Values estimated by a neural network for real and hypothetical materials (not simulated directly):

ML-r²SCAN predicts that Cs16Po3TeS4 in P-1 has a r2SCAN Eg w/o SOC of 1.7 eV.